These calculated values have been blurred a little, so none is exact.

Here the binding energy (positive if bound) for neutral pair from neutral constituents for a defect pair of a carbon substitutional on aluminum and a zinc substitutional on aluminum in α-Al₂O₃ (#167) is given by approximate HSE as about 4.77 eV.
Result for Al on Y's site next to Si on Y's site in cubic Y2O3 (Ia-3), approximate HSE level, binding energy (positive if bound) for neutral pair from neutral constituents: about 1.0 eV.
Within approximate HSE, the binding energy (positive if bound) for neutral pair from neutral constituents for In on Zn's site next to a vacancy of Zn in wurtzite ZnO (P63mc) comes to 2.7 eV.
For reference, the approximate HSE binding energy (positive if bound) for neutral pair from neutral constituents for Be on Al's site next to Mg on Al's site in wurtzite AlN (P63mc) is about 0.2 eV.
Approximate HSE | a defect pair of an oxygen substitutional on sulfur and hydrogen at an interstitial site in 2H-MoS₂ | binding energy (positive if bound) for neutral pair from neutral constituents | 0.78 eV
